Machine-learning estimates, not calculations

HfZrO4 (Pc), nearest-neighbor pair of substitutional Hf on the Zr sublattice and Ag at a Hf site, an ordered alloy | estimated HSE06 (remark: shallow levels aren't counted) | transition level above valence band (-1/-2): 1.52 eV
rutile TiO2 (P42/mnm), Sc-on-Ti substitution paired with Lu occupying one Ti site at nearest-neighbour distance | surrogate HSE06 | neutral complex dissociation energy: 0.44 eV